## crystalline Zr3Mo on amorphous Al2O3
ML-r²SCAN results
remark: a learned potential made the glass; this method failed a lab check
effective work function: 3.63 eV